Surrogate-model predictions

Immm K2PtS2(001) on Pnma SrCaSn(100) was studied in ML-r²SCAN+rVV10, where its interface separation energy equals 0.74 J m⁻².

Within ML-r²SCAN+rVV10, GdSb(100) with a ScAl₃(100) overlayer is found to have an interface separation energy of 1.51 J m⁻².

FeBO₃(0001) with a FePt(101) overlayer was studied in ML-r²SCAN+rVV10 (remark: this method failed a lab check: work of separation), where its interface separation energy equals 1.11 J m⁻².

Within ML-r²SCAN+rVV10, I4/mmm Sr2ZnN2(110) on P63/mmc MnTe(10-10) is found to have an interface separation energy of 0.55 J m⁻².

Within ML-r²SCAN+rVV10, Li(110) with a WC(101̄0) overlayer is found to have an interface separation energy of 2.81 J m⁻².

CuInO₂(011̄2) with a Ti₂AlN(0001) overlayer was studied in ML-r²SCAN+rVV10 (remark: this method failed a lab check: work of separation), where its interface separation energy equals 3.69 J m⁻².

F-43m LiZnN(110) on P4mm BaTiO3(110) was studied in ML-r²SCAN+rVV10, where its interface separation energy equals 1.22 J m⁻².

Pnma Nb2C(100) on Im-3m Fe(100) was studied in ML-r²SCAN+rVV10, where its interface separation energy equals 3.63 J m⁻².